Estimates, from a fitted model

# ML-estimated heat of formation [eV/atom]; ML-estimated shear modulus [GPa]; ML-estimated Debye θ [K]
CuAg3GeF9, -1.83 14.7 231
BaFe2S0.99Se2.01, -1.10 17.7 213
Ag0.06Li0.24NbSe2 (silver lithium niobium selenide), -1.02 32.3 232
rubidium phosphide, -0.34 5.3 142
V3Pt3N (vanadium platinum nitride), -0.71 107 355
CF3, -1.71 5.3 206
BaMo2O7, -2.36 22.7 276
Sc2Zn3N4 (scandium zinc nitride), -1.00 94 554
Ba5Hg7 intermetallic (Pbcm, no. 57), -0.54 12.3 130
BaHFO, -2.78 19.4 261
K3Sb2Br9, -1.23 6.8 141
KBBr4, -1.16 4.58 125
Sr3Sn4HF13, -2.92 17.7 239
Sr2Zn7EuF20 (strontium zinc europium fluoride), -3.16 28.0 340
TmTa2 intermetallic, -0.04 42.5 190
YPd2 intermetallic, -0.85 46.4 268